Estimates for ideal, clean interfaces

| Formula | Theory | Remark | Result |
|---|---|---|---|
| Pnma Ru2Si(100) on Fd-3m Si(100) | estimated r2SCAN+rVV10 | this method failed a lab check: work of separation | ideal work of separation (W_sep) 5.5 J/m2 |
| Pnma CoB(210) on P42/nmc HfO2(001) | estimated r2SCAN+rVV10 | this method failed a lab check: work of separation | ideal work of separation (W_sep) 1.1 J/m2 |
| tetragonal Ga2Te5(101) grown on cubic perovskite RbCaF3(110) | estimated r2SCAN+rVV10 | - | ideal work of separation (W_sep) 0.6 J/m2 |
| tetragonal Hf2Ge(211) grown on hexagonal close-packed Lu(10-11) | estimated r2SCAN+rVV10 | - | ideal work of separation (W_sep) 3 J/m2 |
| P-3m1 CaMg2Bi2(0001) on Imm2 SrSi6N8(010) | estimated r2SCAN+rVV10 | - | ideal work of separation (W_sep) 1.2 J/m2 |
| monoclinic MoO2(010) grown on Co2Si-type Ni2Ge(100) | estimated r2SCAN+rVV10 | - | ideal work of separation (W_sep) 1.1 J/m2 |
| rhombohedral La4Ti3O12(10-14) grown on monoclinic BiO2(100) | estimated r2SCAN+rVV10 | - | ideal work of separation (W_sep) 1.3 J/m2 |
| Al3Sc(111) bonded to MoO2(−101) | estimated r2SCAN+rVV10 | this method has passed no lab check, and failed one on pairs that react | separation work 2.6 J/m2 |
| hexagonal Pt2Ge(10-10) grown on SiO2(001) [P41212] | estimated r2SCAN+rVV10 | this method failed a lab check: work of separation | ideal work of separation (W_sep) 1.8 J/m2 |
| M'-type GdTaO4(001) grown on orthorhombic perovskite NaMgF3(001) | estimated r2SCAN+rVV10 | - | ideal work of separation (W_sep) 1.3 J/m2 |
| monoclinic Ba2Bi2O5(10-1) grown on cubic PbSe(111) | estimated r2SCAN+rVV10 | - | ideal work of separation (W_sep) 0.7 J/m2 |
| Rh(111) bonded to LaAlO3(11−20) | estimated r2SCAN+rVV10 | this method failed a lab check: a work of adhesion's change between two substrates | separation work 1.5 J/m2 |
| orthorhombic V6Si5(110) grown on C49 ZrSi2(001) | estimated r2SCAN+rVV10 | - | ideal work of separation (W_sep) 2.8 J/m2 |
| hexagonal YGa2(11-20) grown on orthorhombic ZrGeTe4(010) | estimated r2SCAN+rVV10 | this method failed a lab check: work of separation | ideal work of separation (W_sep) 0.7 J/m2 |
| orthorhombic ScSi(001) grown on cubic ZnS(110) | estimated r2SCAN+rVV10 | this method failed a lab check: work of separation | ideal work of separation (W_sep) 1.1 J/m2 |
| full-Heusler Co2FeAl(100) grown on hexagonal Hf5Si3(10-10) | estimated r2SCAN+rVV10 | - | ideal work of separation (W_sep) 4.4 J/m2 |